Formula & Theory & Remark & Electron tunneling barrier [eV] \\
\hline
amorphous Al0.9Tm0.1O0.91N0.39/4H-SiC interface & ML-r²SCAN with hybrid band edges & a learned potential made the glass; this method failed a lab check; 4f levels left out & 0.58 \\
amorphous Zr0.6La0.4O1.8/4H-SiC interface & ML-r²SCAN with hybrid band edges & a learned potential made the glass; this method failed a lab check & 0.34 \\